Machine-learning estimates, not calculations

CuAu-I ordered InGaAs2 (P-4m2), B on In's site next to Si on Ga's site, an ordered alloy | ML-predicted HSE06 | binding energy (positive if they attract) (B_In(0) + Si_Ga(+1) → B_In–Si_Ga(+1)): -0.07 eV
2H-WS2 (P63/mmc), Fe_W-Nb_W associate | ML-predicted HSE06 (remark: shallow levels aren't counted) | transition level above valence band (-1/-3): 1.46 eV
zinc-blende BAs, Ni_B-Y_B associate | ML-estimated HSE06 | binding energy (positive if they attract) (Ni_B(0) + Y_B(0) → Ni_B–Y_B(0)): 0.19 eV
beta-Ga2O3, In_Ga-Mn_Ga associate | ML-predicted HSE06 | binding energy (positive if they attract) (between neutral defects): 0.04 eV
cubic diamond (C), O_C-Cl_i associate | estimated HSE06 | binding energy (positive if they attract) (between neutral defects): 4.46 eV
zinc-blende GaAs, Nb_Ga-Zn_Ga associate | surrogate HSE06 | binding energy (positive if they attract) (Fermi level at the conduction band's bottom): 0.05 eV
rock-salt MgO, pair made of an O vacancy defect and a vanadium interstitial | ML-predicted HSE06 | binding energy (positive if they attract) (v_O(0) + vanadium_i(+2) → v_O–vanadium_i(+2)): 1.25 eV
diamond-cubic Ge, Fe_i diffusion, 3+ charge state | estimated r2SCAN | migration barrier: 0.61 eV
sinoite (Si2N2O), S_O-Vac_N associate | ML-predicted HSE06 | binding energy (positive if they attract) (S_O(0) + v_N(-1) → S_O–v_N(-1)): 0.97 eV
α-quartz SiO2, Hf_Si-N_i associate | estimated HSE06 (remark: shallow levels aren't counted) | transition level below conduction band (+2/+1): 7 eV
2H-MoS2 (P63/mmc), As_S-Ga_Mo associate | surrogate HSE06 (remark: shallow levels aren't counted) | transition level above valence band (0/-1): 0.47 eV
monoclinic HfO2, C_Hf-Lu_Hf associate | estimated HSE06 (remark: shallow levels aren't counted) | transition level above valence band (-3/-5): 5.27 eV
bixbyite In2O3, C_i diffusion, neutral charge state | ML-predicted r2SCAN | migration barrier: 2.14 eV
2H-WSe2 (P63/mmc), Re_W-F_i associate | estimated HSE06 | binding energy (positive if they attract) (Fermi level at mid-gap): 0.35 eV
3C-SiC (F-43m), In on C's site next to O on C's site | surrogate HSE06 (remark: shallow levels aren't counted) | transition level above valence band (+2/+1): 0.6 eV
wurtzite AlN, Ga_Al-Mo_Al associate | ML-predicted HSE06 | binding energy (positive if they attract) (Fermi level at the valence band's top): -0.11 eV
wurtzite GaN (P63mc), Al_Ga-Fe_i associate | estimated HSE06 (remark: shallow levels aren't counted) | transition level above valence band (+3/+2): 0.13 eV
β-Si3N4, P_i diffusion, 3+ charge state | ML-HSE06 | migration barrier: 0.68 eV
ZrSiO4 (I41/amd), Mn_Si-Vac_Zr associate | estimated HSE06 (remark: shallow levels aren't counted) | transition level above valence band (-3/-4): 3.03 eV
HfZrO4 (Pc), Mn_Zr-Zr_Hf associate, ordered alloy | surrogate HSE06 (remark: shallow levels aren't counted) | transition level above valence band (+2/+1): 0.63 eV
wurtzite ZnO (P63mc), Sn on Zn's site next to Ta on Zn's site | ML-predicted HSE06 (remark: shallow levels aren't counted) | transition level above valence band (+3/+2): 1.72 eV
ZnTe (F-43m), interstitial Cl next to interstitial F | surrogate HSE06 | binding energy (positive if they attract) (Fermi level at the conduction band's bottom): -0.07 eV
anatase (TiO2), Mg_Ti-Na_i associate | ML-HSE06 (remark: shallow levels aren't counted) | transition level above valence band (+1/-1): 1.05 eV
fluorite-type CaF2, Si_i diffusion, neutral charge state | ML-predicted r2SCAN | migration barrier: 0.89 eV